Estimates, from a fitted model

compound | ML-estimated Youngs modulus [GPa]
Pt0.98Pd0.02: 170
Ir6CrGeC4: 260
Fe3.5Ge0.5N0.95: 200
NdZn6W2C6N17: 90
H2V3S4N: 90
Sb1.66Te3Bi0.34: 49
Ti0.18V0.82C (Fm-3m, cubic): 470
Ni3O2: 170